Machine-learning estimates, not calculations

When α-V3S(110) deposited on orthorhombic Ba2ZnAs2(010) is calculated with estimated r²SCAN+rVV10 (remark: this method failed a lab check: work of separation), the work of interfacial separation is 1 J/m^2.
When the Rh(001)/M′-fergusonite-type YTaO4(−111) interface is calculated with estimated r²SCAN+rVV10 (remark: this method failed a lab check: a work of adhesion's change between two substrates), the work of separation (WoS) is 1.4 J/m^2.
When cubic MgAu(100) deposited on cubic TaC(100) is calculated with estimated r²SCAN+rVV10, the work of interfacial separation is 2.7 J/m^2.
When fcc Au(111) deposited on chalcopyrite CuAlTe2(001) is calculated with estimated r²SCAN+rVV10 (remark: this method failed a lab check: work of separation), the work of interfacial separation is 1 J/m^2.